compound & space group & system & functional & remark & result \\
\hline
Fe6CuSb3Ru2 & #36 & - & ML-r2SCAN & - & estimated band gap 0.00 eV \\
Ba10SrGe2Ir5Pd & #123 & - & ML-r2SCAN & - & estimated band gap 0.00 eV \\
amorphous Al56Nb29La15 oxide & - & - & ML-r2SCAN+rVV10 & a learned potential made the glass & energy of formation from the elements -3.20 eV per atom \\
Fm-3m CaF2(111) covered by Fm-3m TiC(100) & - & - & ML-r2SCAN+rVV10 & this method failed a lab check & ideal work of separation (W_sep) 0.57 J m-2 \\
Pb2ScVO6 & #146 & - & ML-r2SCAN+U and HSE06 & - & clamped-ion dielectric permittivity ε(∞) 6.02 \\
Cmcm Nb2B3(010) contact to P2_1/c Sb2Se3(010) & - & - & ML-r2SCAN+rVV10 with HSE06 band edges & this method failed a lab check & φBn 0.84 eV \\
amorphous silicon-antimony-tellurium-selenium (32 at.% Si, 22 at.% Sb, 26 at.% Te and 20 at.% Se) & - & - & ML-r2SCAN with HSE06's shift & a learned potential made the glass; this method failed a lab check & estimated optical gap E_opt from Tauc extrapolation 0.97 eV \\
crystalline AlTa–amorphous HfO2 interface, with 7 O/nm² at the interface & - & - & ML-r2SCAN & a learned potential made the glass & work of adhesion Wad for rigid separation 2.66 J m-2 \\
Sr3Ga2O6 & #139 & fluorine interstitial defect (F_i), growth conditions giving the lowest defect formation energy & ML-r2SCAN with HSE06 band edges & further charges may be stable & formation energy (EF = Eg/2) 0.86 eV \\
InGaAs2(110) with a LaPd5 overlayer & - & - & ML-r2SCAN with HSE06 band edges & this method failed a lab check & φBn -0.01 eV \\
Zn5Cd2HgTeSe7 & C2/m & I on Se's site & ML-r2SCAN+rVV10 with HSE06 band edges & further charges may be stable & transition level ε(1+/0) measured from the VBM 1.45 eV \\
stack with a mixed oxide of niobium (50%) and tungsten (50%) between amorphous SiO2 and amorphous HfO2 & - & - & ML-r2SCAN & a learned potential made the glass; this method failed a lab check; the HfO2 is largely crystalline & ΔVT -0.215 V \\